A fitted model's guesses for possibly hypothetical materials (not first-principles results).

- FeSO4F (No. 2): ML-r2SCAN+U vibrational free energy (50 K) 87.7 meV/atom
- BiW (No. 129): ML-r2SCAN+rVV10 vibrational free energy (50 K) 20.1 meV/atom
- Ca2PtZrO6 (C2/m): ML-r²SCAN vibrational free energy (50 K) 63.7 meV/atom
- CrGaIr2O8 (No. 65): ML-r²SCAN vibrational free energy (50 K) 76.3 meV/atom
- BiGaNi2Zr2 (No. 122): ML-r²SCAN vibrational free energy (50 K) 31.3 meV/atom
- BiNaO3 (No. 161): ML-r²SCAN vibrational free energy (50 K) 55.5 meV/atom
- YbAl3 (P63/mmc): ML-r²SCAN vibrational free energy (50 K) 37.0 meV/atom
- Ge2Te5 (No. 12): ML-r2SCAN+rVV10 vibrational free energy (50 K) 17.6 meV/atom
- PtLiS2 (No. 166): ML-r²SCAN vibrational free energy (50 K) 40.2 meV/atom
- Tl6SeS2Cl18 (No. 2): ML-r2SCAN+rVV10 vibrational free energy (50 K) 24.1 meV/atom
- TiRu2Ge (No. 225): ML-r²SCAN vibrational free energy (50 K) 39.0 meV/atom
- NBr3 (No. 193): ML-r2SCAN+rVV10 vibrational free energy (50 K) 36.2 meV/atom
- Zn5TeSe4 (P3m1): ML-r2SCAN+rVV10 vibrational free energy (50 K) 26.7 meV/atom
- NiMnP2 (No. 194): ML-r²SCAN vibrational free energy (50 K) 47.5 meV/atom
- TiSr8SiO12 (No. 167): ML-r²SCAN vibrational free energy (50 K) 54.3 meV/atom
- Na2GeTeO6 (R3): ML-r²SCAN vibrational free energy (50 K) 71.2 meV/atom
- Mn2MoS6 (C2/m): ML-r2SCAN+rVV10 vibrational free energy (50 K) 45.0 meV/atom
- Ca2SiRhO6 (No. 12): ML-r²SCAN vibrational free energy (50 K) 72.5 meV/atom
- Mo3Sn3Cr2Be2 (No. 123): ML-r²SCAN vibrational free energy (50 K) 40.7 meV/atom
- ZrZnIn2Si2SnN6 (P21): ML-r²SCAN vibrational free energy (50 K) 71.4 meV/atom
- NbSnBaN3 (No. 10): ML-r²SCAN vibrational free energy (50 K) 55.9 meV/atom
- RhIr7 (No. 119): ML-r²SCAN vibrational free energy (50 K) 27.1 meV/atom
- TaCrNi2O6 (No. 194): ML-r2SCAN+U vibrational free energy (50 K) 69.6 meV/atom
- In2AtPd2Se4S4 (No. 189): ML-r2SCAN+rVV10 vibrational free energy (50 K) 29.7 meV/atom
- Ta6Mn3O11 (No. 164): ML-r2SCAN+U vibrational free energy (50 K) 60.8 meV/atom
- DyYP2O8 (No. 119): ML-r²SCAN vibrational free energy (50 K) 88.9 meV/atom
- PdMnH (No. 216): ML-r²SCAN vibrational free energy (50 K) 74.7 meV/atom
- Na4MgSe6C6O6 (No. 163): ML-r²SCAN vibrational free energy (50 K) 74.4 meV/atom
- In2Mg3Te6 (No. 146): ML-r2SCAN+rVV10 vibrational free energy (50 K) 23.2 meV/atom
- Sr2SeTe (No. 166): ML-r2SCAN+rVV10 vibrational free energy (50 K) 19.0 meV/atom
- ScNi2Sb (No. 139): ML-r²SCAN vibrational free energy (50 K) 27.8 meV/atom
- AgGeNbO5 (No. 62): ML-r²SCAN vibrational free energy (50 K) 65.5 meV/atom